Estimates, from a fitted model

For each compound: ML-estimated volume per atom [Å³]; ML-estimated Debye characteristic temperature [K]; ML-estimated formation enthalpy [eV atom⁻¹]
MnSiC₅Br₃O₅, 21.4, 199, -0.96
Ni₂N₀.₀₈P₁.₉₂O₇, 10.73, 593, -2.06
ScAlCuSe₄, 22.4, 234, -1.17
BaLuW2O8, 13.59, 295, -2.88
BaCuSn, 29.7, 203, -0.45
MgPtF₆, 12.26, 324, -2.36
Na₂MgH₄(MoO₅)₂, 11.83, 384, -1.87
Rb₄K₂CuSn₂O₈, 19.14, 248, -1.69
Na4CuAsS6O2F6, 17.79, 249, -1.65
SiB2P2Rh5, 12.10, 380, -0.62
CaTi₄Pt₃O₁₂, 10.60, 495, -2.40
BaV2ZnO7, 14.03, 333, -2.55
Na₂Lu₂V₂SeO₁₀, 12.96, 390, -2.66
Eu2CeSe3F2, 22.0, 239, -2.93
K3Na4Ti3BF22, 14.38, 316, -3.36
K₀.₉₄Cs₀.₀₆GaI₄, 42.9, 110, -0.99
Ho2Ni4B5C2, 10.47, 465, -0.51
BH₃Ir₄C₁₂O₁₂, 15.27, 240, -0.69
RbGdSe₂O₉, 15.68, 264, -1.67
MgMn₂OsO₆, 10.56, 450, -1.93
BaGe₀.₉₈Pt₀.₀₂F₄, 16.84, 253, -3.21
KAg₂BiS₃, 24.5, 172, -0.51
P2₁/c Rb₃P₂H₇O₁₀, 12.83, 286, -1.82
C₃H₆O₉Yb, 10.39, 347, -1.54